Crystal & Symmetry & System & Method & Ionization energy [eV] \\
\hline
Na3BiTe3 & Pnma & (111) surface & ML-r2SCAN+rVV10 & 4.49 \\
PuZn$_{3}$As$_{3}$ & R$\bar{3}$ & (11$\bar{2}$3) surface plane & ML-r²SCAN & 4.24 \\
SrCaNbAlO$_{6}$ & Cmc2$_{1}$ & (130) surface plane & ML-r²SCAN & 5.34 \\
lithium orthothiosilicate & P$\bar{4}$3m & (100) surface plane & ML-r²SCAN & 5.53 \\